Values estimated by a neural network for possibly hypothetical materials (not first-principles results).

| crystal | space group | system | functional | IP [eV] |
|---|---|---|---|---|
| Mg3Cu2O5 | Immm | (110) surface, from the bulk band edges | ML-HSE06 | 5.6 |